Machine-learning estimates, not calculations

## cuprite Cu2O, K on Cu's site next to S on O's site
ML-HSE06 results
remark: shallow levels aren't counted
position of the +2/+1 level above the VBM: 0.17 eV